A fitted model's guesses for materials that may not exist.

| Crystal | Symmetry | Case | Theory | Remark | Result |
|---|---|---|---|---|---|
| amorphous Sc-Ta-Ti-O (cation ratio Sc:Ta:Ti = 52:27:21) | - | - | ML-DFT-HSE06 | a learned potential made the glass | predicted band gap including tail states 4.48 eV |
| Y6Mg23Ge | Fm-3m | (210) surface | ML-DFT-r2SCAN | - | r²SCAN adsorption energy of CO -2.21 eV |
| KRe2Ni4AgO4 | #88 | - | ML-r2SCANh | - | ε(0) 12.3 |
| LuCo2CuZn2 | Cmmm | - | ML-DFT-PBEsol | - | resistivity ρ at 300 K 19.4 micro-ohm cm |
| V3Pt on 6H-SiC(000-1) | - | - | ML-r2SCAN with HSE06 band edges | this method failed a lab check | n-type Schottky barrier height 1.06 eV |
| Na3B6H12S4Br | P63mc | at 300 K | ML-DFT-r2SCAN | - | kL (no isotope scattering) 0.81 W/mK |
| amorphous IGTO (Ga:In:Sn = 37:35:28) | - | - | ML-r2SCAN+rVV10 | a learned potential made the glass | per-atom formation energy -1.85 eV atom⁻¹ |
| bilayer Ca2N | - | - | ML-r2SCAN+rVV10 | this method failed a lab check | W_sep 0.504 J m⁻² |
| NiGa15Bi8P8 | #5 | - | ML-r2SCAN+rVV10 | - | rigidity modulus 31.4 GPa |
| Si (111) contacted by Zr2Rh, with interfacial In | - | - | ML-r2SCAN with HSE06 band edges | this method failed a lab check | n-type Schottky barrier height 0.42 eV |
| Sr3Mg5Tc2Ir6 | #29 | - | ML-DFT-r2SCAN | - | plasma energy ħω_p 2.27 eV |
| barium fluorozirconate (BaZrF6) | #12 | - | ML-r2SCAN+rVV10 | - | hole effective mass mh* 5.0 m0 |
| La21Y2Co9 | #147 | - | ML-DFT-r2SCAN | - | resistivity ρ at 300 K 284 micro-ohm cm |
| interface of In0.75Ga0.25As with ZnSe, (001) orientation, at the in-plane lattice constant of GaAs | - | - | ML-HSE06 + SOC | this method failed a lab check | valence band offset Ev(In0.75Ga0.25As) − Ev(ZnSe) 1.15 eV |
| CoSn4 (121) | #87 | - | ML-RPBE | - | energy of adsorption of OH (GGA-RPBE) 0.21 eV |
| Ca4Nb2O9 | P-1 | (001) surface | ML-DFT-r2SCAN | - | surface energy σ 1.08 J m⁻² |